Estimates for ideal, clean interfaces

Fm-3m CoSi2(111) on Pmc21 ScAlN2(110) [wurtzite (10-10)]
functional: estimated r²SCAN+rVV10
remark: this method failed a lab check: work of separation
ideal work of separation (W_sep): 1.93 J m⁻²

Mn3Ga(001)/NbPd3(001) junction
functional: estimated r²SCAN+rVV10
ideal work of separation (W_sep): 4.74 J m⁻²

rock-salt NbN(100)/SiO2(001) (P41212) junction
functional: estimated r²SCAN+rVV10
remark: this method failed a lab check: work of separation
ideal work of separation (W_sep): 1.83 J m⁻²

TaRu(110)/Hf2Ge(112) junction
functional: estimated r²SCAN+rVV10
ideal work of separation (W_sep): 3.9 J m⁻²

Ir2Si(010)/LuS(100) junction
functional: estimated r²SCAN+rVV10
ideal work of separation (W_sep): 3.09 J m⁻²

RhSi(100)/Ca(110) junction
functional: estimated r²SCAN+rVV10
ideal work of separation (W_sep): 2.25 J m⁻²

R-3m NaInSe2(10-14) on P4mm PbTiO3(100)
functional: estimated r²SCAN+rVV10
ideal work of separation (W_sep): 1.11 J m⁻²

HfB2(11-20)/Al(100) junction
functional: estimated r²SCAN+rVV10
ideal work of separation (W_sep): 3.31 J m⁻²

Ti2Se(010)/Au(111) junction
functional: estimated r²SCAN+rVV10
ideal work of separation (W_sep): 2.61 J m⁻²

Zr(0001)/Cu6Sn5(110) junction
functional: estimated r²SCAN+rVV10
ideal work of separation (W_sep): 3.02 J m⁻²

RuAl(110) coating on SiC(110) (zinc blende structure)
functional: estimated r²SCAN+rVV10
remark: this method failed its lab check
separation work: 3.71 J m⁻²

IrO2(110)/ZrCoBi(110) junction
functional: estimated r²SCAN+rVV10
remark: this method failed a lab check: work of separation
ideal work of separation (W_sep): 3.16 J m⁻²

PdCu3(100)/ferroelectric orthorhombic HfO2(100) junction
functional: estimated r²SCAN+rVV10
remark: this method failed a lab check: work of separation
ideal work of separation (W_sep): 1.34 J m⁻²

Cu(110)/NdHg(110) junction
functional: estimated r²SCAN+rVV10
ideal work of separation (W_sep): 2.42 J m⁻²

InBi(001)/ZnP2(001) junction
functional: estimated r²SCAN+rVV10
remark: this method failed a lab check: work of separation
ideal work of separation (W_sep): 0.69 J m⁻²

Sb(0001)/PrPt2(100) junction
functional: estimated r²SCAN+rVV10
ideal work of separation (W_sep): 1.79 J m⁻²

IrGe(011)/TaSb2(001) junction
functional: estimated r²SCAN+rVV10
ideal work of separation (W_sep): 2.94 J m⁻²

P4/mmm TaRu(110) on Pm-3m PrHg(110)
functional: estimated r²SCAN+rVV10
ideal work of separation (W_sep): 2.78 J m⁻²

FeRh(100)/CaTiO3(001) junction
functional: estimated r²SCAN+rVV10
remark: this method failed a lab check: work of separation
ideal work of separation (W_sep): 2.17 J m⁻²

I-4 Zr3Te(101) on R3m MoS2(0001)
functional: estimated r²SCAN+rVV10
remark: this method failed a lab check: work of separation
ideal work of separation (W_sep): 1.13 J m⁻²

BaPd(010)/Ti5Al2C3(0001) junction
functional: estimated r²SCAN+rVV10
ideal work of separation (W_sep): 1.89 J m⁻²

Nb5B6(010)/Nb3Au(100) junction
functional: estimated r²SCAN+rVV10
ideal work of separation (W_sep): 4.67 J m⁻²

Co2MnGa(100)/HfPdSn(100) junction
functional: estimated r²SCAN+rVV10
remark: this method failed a lab check: work of separation
ideal work of separation (W_sep): 3.47 J m⁻²

FeSe2(010)/Rh2S3(010) junction
functional: estimated r²SCAN+rVV10
ideal work of separation (W_sep): 1.66 J m⁻²

Pt2Ge3(100)/MgF2(100) junction
functional: estimated r²SCAN+rVV10
remark: this method failed a lab check: work of separation
ideal work of separation (W_sep): 0.42 J m⁻²

Fm-3m ZrC(100) on R-3 Ba2BiSbO6(11-20)
functional: estimated r²SCAN+rVV10
remark: this method failed a lab check: work of separation
ideal work of separation (W_sep): 1.71 J m⁻²

BaCO3(001)/SnF3(111) junction
functional: estimated r²SCAN+rVV10
ideal work of separation (W_sep): 0.82 J m⁻²

CoB(110)/TiN(100) junction
functional: estimated r²SCAN+rVV10
ideal work of separation (W_sep): 2.61 J m⁻²

Ca(001) coating on V-terminated V2AlC(0001) (211 MAX type)
functional: estimated r²SCAN+rVV10
remark: this method has passed no lab check, and failed one on pairs that react
separation work: 2.11 J m⁻²

Ho2O3(100)/CaWO4(001) junction
functional: estimated r²SCAN+rVV10
ideal work of separation (W_sep): 1.2 J m⁻²

Au(001) coating on SrO-terminated SrTiO3(001) (cubic perovskite type)
functional: estimated r²SCAN+rVV10
remark: this method failed a lab check: a work of adhesion's change between two substrates
separation work: 0.85 J m⁻²

Al(001) on N-ended TaN(10−12) (tungsten carbide structure)
functional: estimated r²SCAN+rVV10
remark: this method has passed no lab check, and failed one on pairs that react
separation work: 2.56 J m⁻²